ScRhPdPt (Pmmm) was studied in ML-r2SCAN, where its plasma frequency equals 5.44 eV. Within ML-r2SCAN+rVV10, amorphous Nb63Fe37 oxide (remark: a learned potential made the glass) is found to have a density ρ of 4.53 g/cm3. Within ML-r2SCAN+rVV10, Ta₃ZnFeC₂N₄ (P1̄) is found to have a compression modulus of 233 GPa. TiSO (P312) was studied in ML-r2SCAN+D4, where its average LTC at room temperature excluding isotope scattering, from r2SCAN Boltzmann transport calculations equals 7.5 W/(m·K). Within ML-r2SCAN+rVV10 with HSE06 band edges, F-43m GaP(110) on R-3m KPrO2(10-14) (remark: 4f levels left out) is found to have a VBO (GaP − KPrO₂) of 1.25 eV. Within ML-r2SCAN+rVV10 with HSE06 band edges, a CaMg₂As₂(0001)/rhombohedral alumina(0001) stack, lattice match 2 is found to have a VBO (CaMg₂As₂ − Al₂O₃) of 4.30 eV. ZnInGa₉Te₂Se₁₀ (Cc) was studied in ML-r2SCAN, where its me* equals 0.247 m0. YIrAl₄ intermetallic (Cmcm) was studied in ML-r2SCAN, where its ΔEf equals -0.73 eV atom⁻¹.